Machine-learning estimates, not calculations

With ML-predicted r2SCAN+rVV10, we obtain for a Ca (001)/MoO₂ (010) stack (remark: this method has passed no lab check, and failed one on pairs that react) a work of separation (WoS) of 2.63 J m-2.